Values estimated by a neural network

Formula  Space group  Case  Method  Result
trigonal ScTi2C2N  P3m1  (01-11)-oriented surface  ML-DFT (r2SCAN)  surface energy 1.84 J/m²
Ti2N/3C-SiC(100) interface  -  -  ML-DFT (r2SCAN)  interface energy 1.66 J/m²